Surrogate-model predictions

compound  method  work of separation W_sep [J/m2]
tetragonal NbRu(110) on a hexagonal AuSn(10-10) substrate  estimated r²SCAN+rVV10  2.77
orthorhombic PdSi(101) on a hexagonal YSi2(11-20) substrate  estimated r²SCAN+rVV10  2